Estimates for ideal, clean interfaces

[estimated r2SCAN+rVV10] rock salt-type HfN(001) covered by Nb(110) (remark: this method has passed no lab check, and failed one on pairs that react): work of separation = 3.34 J/m²
[estimated r2SCAN+rVV10] TaN-terminated ε-Fe2N-type Ta2N(−12−11) covered by Pt(001) (remark: this method has passed no lab check, and failed one on pairs that react): work of separation = 5.37 J/m²
[estimated r2SCAN+rVV10] Cu(001) on In2O3(11−20) (corundum structure) (remark: this method failed a lab check: a work of adhesion's change between two substrates): work of separation = 1.68 J/m²
[estimated r2SCAN+rVV10] ZnF2(110) on top of Na3OCl(110): work of separation = 0.69 J/m²